Y4SnC2Se (P63mc) by ML-r2SCAN -> real part of the dielectric function at 633 nm 4
Ca2TiO3(O2)2 (Pnma, #62) by ML-r2SCAN+rVV10 -> cohesive energy 5.3 eV/atom